Predictions of a model fitted to DFT for materials that may not exist (not first-principles results)

Compound	Theory	Remark	Work of separation W_sep [J/m²]
Cmcm CrB(010) on I4/mmm Ba4As2O(001)	ML-r2SCAN+rVV10	this method failed a lab check	1.4
MnSb(10-10)/HfSiO4(100) interface	ML-r2SCAN+rVV10	this method failed a lab check	0.5
ScGe2(010)/Ba2ZrS4(001) interface	ML-r2SCAN+rVV10	this method failed a lab check	1.0
As2Te3(100)/CrBr3(0001) interface	ML-r2SCAN+rVV10	this method failed a lab check	0.2
SrNb2O6(101)/Cu2ZnSnSe4(100) interface	ML-r2SCAN+rVV10	this method failed a lab check	0.5
P63/mmc SrIn2P2(0001) on R-3c CaCO3(21-34)	ML-r2SCAN+rVV10	this method failed a lab check	0.6
AlF3(01-12)/AlP(110) interface	ML-r2SCAN+rVV10	this method failed a lab check	0.8
P4/nmm PrOI(001) on Fm-3m CdO(100)	ML-r2SCAN+rVV10	this method failed a lab check	0.3
Tm2O2S(0001)/WSe2(0001) interface	ML-r2SCAN+rVV10	this method failed a lab check	0.4
AlB2-type YSi2(11-20)/CsS(101) interface	ML-r2SCAN+rVV10	this method failed a lab check	0.5
ZnSnAs2(101)/AgAlS2(110) interface	ML-r2SCAN+rVV10	this method failed a lab check	0.7
SrMg2As2(0001)/PtS(101) interface	ML-r2SCAN+rVV10	this method failed a lab check	1.3